Rough figures, taken from calculations and perturbed at random

Crystal; Symmetry; Case; Functional; Charge-neutral pair binding energy [eV]
HfO2; Pca21; F on O's site next to Zr on Hf's site; approximate HSE06; 0.34